Machine-learning estimates, not calculations

Task: estimate the estimated HSE06 result for a lithium interstitial defect adjacent to a niobium-on-hafnium substitution in monoclinic hafnium dioxide (remark: shallow levels aren't counted).
Answer: transition level ε(−/2−) measured from the VBM 5.66 eV

Task: estimate the estimated HSE06 result for a magnesium-on-silicon substitution adjacent to a fluorine-on-carbon substitution in 4H-carborundum (P6₃mc) (remark: shallow levels aren't counted).
Answer: transition level ε(+/0) measured from the VBM 1.83 eV

Q: What does estimated HSE06 give for a monovacancy adjacent to a substitutional germanium dopant in C (carbon) (Fd-3m) (remark: shallow levels aren't counted)?
A: The transition level ε(−/2−) measured from the VBM is 3.04 eV.

Task: estimate the surrogate HSE06 result for a niobium-on-aluminum substitution adjacent to a beryllium-on-aluminum substitution in sapphire (aluminium oxide) (remark: shallow levels aren't counted).
Answer: transition level ε(3+/2+) measured from the VBM 0.17 eV

Q: What does estimated HSE06 give for a titanium-on-zirconium substitution adjacent to an iron-on-hafnium substitution in ordered Hf₀.₅Zr₀.₅O₂ (Pc) (ordered mixed crystal) (remark: shallow levels aren't counted)?
A: The transition level ε(3+/2+) measured from the VBM is 0.32 eV.

Task: estimate the ML-HSE06 result for a vanadium interstitial defect adjacent to a hydrogen interstitial defect in Si (elemental silicon) (remark: shallow levels aren't counted).
Answer: transition level ε(+/0) measured from the VBM 0.65 eV

Q: What does ML-estimated HSE06 give for a silicon-on-zirconium substitution adjacent to a boron-on-zirconium substitution in monoclinic zirconium oxide (P2₁/c) (remark: shallow levels aren't counted)?
A: The transition level ε(0/−) measured from the VBM is 1.13 eV.

Task: estimate the ML-estimated HSE06 result for a carbon interstitial defect adjacent to a manganese-on-tin substitution in rutile stannic oxide (remark: shallow levels aren't counted).
Answer: transition level ε(4+/3+) measured from the VBM 0.62 eV